Crystal	Space group	Case	Theory	Remark	(0/-1) charge transition level above the VBM [eV]
Hf2N2Se	P6_3/mmc	Hf-site In (In_Hf)	ML-r²SCAN with HSE06 band edges	further charges may be stable	0.0